{"formula": "amorphous Si64La36 oxynitride with 7% N", "xc": "ML-DFT-r2SCAN", "remark": "a learned potential made the glass", "predicted gap with tail states [eV]": 3.96}
{"formula": "amorphous Si70Al28Y2 oxynitride with 8% N", "xc": "ML-DFT-r2SCAN", "remark": "a learned potential made the glass", "predicted gap with tail states [eV]": 4.16}